# Predictions of a model fitted to DFT for real and hypothetical materials

We ran ML-r2SCAN on a neutral carbon monovacancy (V(C)) in scandium hafnium tantalum carbide (Sc3HfTa2C6) (space group Cmcm) (C-rich) and found that its defect formation energy is 0.11 eV.